Estimated by a model fitted to DFT

crystal & case & functional & migration barrier [eV] \\
\hline
ZnTe & F_Te + V_Te complex carrying total charge +1, zinc-blende & ML-estimated r2SCAN & 2.04 \\
Ni & K on Ni moving with a neighbouring V_Ni, fcc & ML-predicted r2SCAN & 1.68 \\